Formula; Space group; Case; Method; Remark; Result
monolayer HfS2 on TaC(100); -; -; ML-r2SCAN+rVV10; -; rigid work of separation 1.04 J/m2
Cr3Ta6Zr13Hf4N24; Cm, monoclinic; -; ML-HSE06; -; estimated band-gap energy 0.00 eV
CoSb2O4; P4_2/mbc, tetragonal; cobalt vacancy migration, ion charge: 2, path: the easiest; ML-r2SCAN+U on a learned potential's paths; -; activation energy for migration 0.94 eV
Be8B4C5; I4mm, tetragonal; -; ML-r2SCANh; -; static dielectric constant ε0 13.0
CsMgSc7Cr8F48; R3m; -; ML-r2SCAN+U; -; ΔHf -3.60 eV per atom
Ho2TeS2; P-3m1, trigonal; (0001) slab; ML-r²SCAN; 4f levels left out; valence band maximum below the vacuum level 6.21 eV
WO3(001) covered by Sb(0001); -; -; ML-r2SCAN+rVV10 with HSE06 band edges; -; ΦBn 0.36 eV
tetragonal BaNb4O6(001)/cubic NaF(100) interface; -; -; ML-r2SCAN+rVV10 with HSE06 band edges; this method failed a lab check; ΦBn 2.74 eV